About these data: all values are estimated by a machine-learned model of the named method and are neither calculated nor measured. Some random noise has been added.

Result for the aluminum interstitial added to the Be3V cluster in elemental silicon-I, surrogate HSE06 level, sequential binding energy (energy with which the preformed neutral cluster holds one further neutral interstitial): about 3.4 eV.
The stepwise interstitial binding energy for a cluster of three B substituted next to a vacancy in germanium after capturing the chlorine interstitial (remark: all defects neutral), according to surrogate HSE06, is 4.17 eV.
Using surrogate HSE06, we find that the pair binding energy (neutral pair from neutral constituents, energy released on pairing) for a defect pair of Ti at an interstitial site and Pd at a substitutional site in diamond-cubic Ge (Fd3̄m, #227) is 2.1 eV.
When interstitial Ag next to interstitial Sc in diamond cubic Si (Fd-3m) is treated with surrogate HSE06, the association energy (energy released on pairing) for neutral defects is about 0.8 eV.
The surrogate HSE06 functional places the binding energy (positive if they attract) (between neutral defects) for the F-Ag pair (FSi–AgGe) in zinc-blende Si0.5Ge0.5 (#216, an ordered alloy) at about 2.26 eV.
Estimated pairing energy (neutral pair from neutral constituents, > 0 is attractive) for the C_Ge–Cd_Ge center in zinc-blende SiGe (ordered alloy) (surrogate HSE06): 0.1 eV.
As for the tantalum-selenium pair (Ta_i–Se_Si) in Si, the association energy (neutral pair from neutral constituents, energy cost of separating the pair) with surrogate HSE06 comes out at 0.8 eV.
The table lists the surrogate HSE06 binding energy of the complex (neutral pair from neutral constituents, positive if bound) for Na on Ge's site next to interstitial vanadium in zinc-blende SiGe (F-43m, an ordered alloy) as 2.2 eV.
